Machine-learning estimates, not calculations

When a hexagonal TaSi2(10-11)/orthorhombic Rb2PtS2(011) stack is calculated with estimated r²SCAN+rVV10 (remark: this method failed a lab check: work of separation), the work per unit area to separate the interface into two free surfaces is 0.6 J/m².
When an orthorhombic Y3Ge4(001)/cubic ScS(100) stack is calculated with estimated r²SCAN+rVV10, the work per unit area to separate the interface into two free surfaces is 0.94 J/m².